Estimated by a model fitted to DFT

lead sulfide (111) on a Ba3In2O6(001) substrate
functional: ML-estimated r²SCAN+rVV10
work of separation: 0.46 J/m²

rhodium(III) oxide (010) on a NbRuSb(110) substrate
functional: ML-estimated r²SCAN+rVV10
work of separation: 3.19 J/m²

Zr5Al3C(10-11) on a beryllium(0001) substrate
functional: ML-estimated r²SCAN+rVV10
work of separation: 3.08 J/m²

barium stannate (110) on a gadolinium titanate (110) substrate
functional: ML-estimated r²SCAN+rVV10
work of separation: 1.64 J/m²

lead sulfide (110) on an arsenic triselenide (010) substrate
functional: ML-estimated r²SCAN+rVV10
work of separation: 0.4 J/m²

niobium diantimonide (20-1) on an IrGe(011) substrate
functional: ML-estimated r²SCAN+rVV10
work of separation: 1.72 J/m²

PtSb(10-10) on a niobium diantimonide (001) substrate
functional: ML-estimated r²SCAN+rVV10
work of separation: 1.81 J/m²

iridium(100) on a lead(111) substrate
functional: ML-estimated r²SCAN+rVV10
work of separation: 3.4 J/m²

Fm-3m Al(111) on Fm-3m Cs2SnCl6(100)
functional: ML-estimated r²SCAN+rVV10
remark: this method failed a lab check: work of separation
work of separation: 0.2 J/m²

TiW(100) [bcc (100)] on a Nb3S4(10-10) substrate
functional: ML-estimated r²SCAN+rVV10
work of separation: 2.48 J/m²

Fm-3m Cs2TeBr6(111) on R-3m KDyS2(0001)
functional: ML-estimated r²SCAN+rVV10
work of separation: 0.36 J/m²

BaMoO3(100) on a RbLaSe2(10-14) substrate
functional: ML-estimated r²SCAN+rVV10
remark: this method failed a lab check: work of separation
work of separation: 1.02 J/m²

P63/mmc NbSe2(0001) on R-3m B6P(01-12)
functional: ML-estimated r²SCAN+rVV10
remark: this method failed a lab check: work of separation
work of separation: 1.4 J/m²

LaPd3(110) on a gadolinium titanate (110) substrate
functional: ML-estimated r²SCAN+rVV10
remark: this method failed a lab check: work of separation
work of separation: 1.38 J/m²

tantalum diboride (10-11) on a cadmium diarsenide (110) substrate
functional: ML-estimated r²SCAN+rVV10
remark: this method failed a lab check: work of separation
work of separation: 1.14 J/m²

F-43m TiPtSn(110) on Fm-3m PbSe(110)
functional: ML-estimated r²SCAN+rVV10
work of separation: 1.74 J/m²

V2MoO8(010) on a hexagonal zinc sulfide (10-10) substrate
functional: ML-estimated r²SCAN+rVV10
work of separation: 0.98 J/m²

ScRh3(110) on a RbSmSe2(10-14) substrate
functional: ML-estimated r²SCAN+rVV10
remark: this method failed a lab check: work of separation
work of separation: 1.64 J/m²

bismuth(0001)/indium oxide (01−12) (corundum structure) interface
functional: ML-estimated r²SCAN+rVV10
remark: this method failed a lab check: a work of adhesion's change between two substrates
work of separation: 0.59 J/m²

barium orthotitanate (10-1) on a Zr3GeO8(001) substrate
functional: ML-estimated r²SCAN+rVV10
work of separation: 1.52 J/m²

dicobalt boride (110) on a CuAu(110) substrate
functional: ML-estimated r²SCAN+rVV10
work of separation: 3.54 J/m²

rhenium(0001) on a copper dialuminide (110) substrate
functional: ML-estimated r²SCAN+rVV10
work of separation: 4.51 J/m²

F-43m SiGe(110) on P21/m In6S7(100)
functional: ML-estimated r²SCAN+rVV10
work of separation: 1.6 J/m²

LaNi2(110) on a calcium chloride (110) substrate
functional: ML-estimated r²SCAN+rVV10
remark: this method failed a lab check: work of separation
work of separation: 0.64 J/m²